Machine-learning estimates, not calculations

Formula; Method; Remark; Ideal work of separation [J/m^2]
tetragonal Ta2Si(101)/orthorhombic CaTi2O4(001); ML-predicted r²SCAN+rVV10; -; 2.47
cubic NiAl(110)/orthorhombic ScSi(001); ML-predicted r²SCAN+rVV10; -; 2.46
W(110) on Pb-ended PbTiO3(100) (tetragonal perovskite structure); ML-predicted r²SCAN+rVV10; this method failed a lab check: a work of adhesion's change between two substrates; 1.29
tetragonal TiAl(001)/hexagonal MoN(10-11); ML-predicted r²SCAN+rVV10; -; 5.04
Pm-3n V3Si(100) on I41md NbAs(103); ML-predicted r²SCAN+rVV10; -; 3.05
P-6m2 ZrTe(10-11) on Pnma PtGe(101); ML-predicted r²SCAN+rVV10; -; 2.59
Pm-3m ZrRh3(110) on P4mm PbTiO3(100); ML-predicted r²SCAN+rVV10; this method failed a lab check: work of separation; 2.28
tetragonal V3B2(201)/orthorhombic LaScO3(100); ML-predicted r²SCAN+rVV10; this method failed a lab check: work of separation; 2.49
β-Mg2V2O7(001)/trigonal SrMg2Bi2(0001); ML-predicted r²SCAN+rVV10; -; 0.84
cubic Mo3Ge(111)/hexagonal Mg(10-10); ML-predicted r²SCAN+rVV10; -; 2.57
cubic RbH(110)/orthorhombic BaBr2(100); ML-predicted r²SCAN+rVV10; -; 0.28
R-3m Bi(01-12) on Fd-3m LuIr2(100); ML-predicted r²SCAN+rVV10; -; 2.26